Neural-network predictions (not first-principles results).

[ML-r2SCAN] ordered Cd₀.₄Zn₀.₆S (space group R3m), (101̄4) surface: surface formation energy = 0.53 J m-2
[ML-r2SCAN] LaPd₄Pt (space group F4̄3m), (100) surface: surface formation energy = 1.45 J m-2
[ML-r2SCAN] BaLaO₂ (space group P2₁/m), (101) surface: surface formation energy = 0.49 J m-2
[ML-r2SCAN] Zr₂V₂Ag₇Ir (space group P6₃mc), (101̄0) surface: surface formation energy = 1.31 J m-2
[ML-r2SCAN+rVV10] K2BiInBr6 (space group R3), (2-1-13) surface: surface formation energy = 0.19 J m-2
[ML-r2SCAN] Be₂GeS₂Cl₄ (space group Ibam), (010) surface: surface formation energy = 0.04 J m-2
[ML-r2SCAN+rVV10] Er3CuGeS7 (space group P63), (10-10) surface: surface formation energy = 0.80 J m-2
[ML-r2SCAN] NbMn2Co4Sb4 (space group P4/mmm), (001) surface: surface formation energy = 0.62 J m-2
[ML-r2SCAN] ordered CoSe₀.₃₇₅S₁.₆₂₅ (space group P1), (122̄) surface: surface formation energy = 0.63 J m-2
[ML-r2SCAN] VNb₁₅B₁₆ (space group Cmm2), (001) surface: surface formation energy = 3.45 J m-2
[ML-r2SCAN+rVV10] BeGa₂HgTe₅ (space group Pna2₁), (100) surface: surface formation energy = 0.38 J m-2
[ML-r2SCAN+rVV10] Ru₃Sn (space group P6₃/mcm), (101̄0) surface: surface formation energy = 1.78 J m-2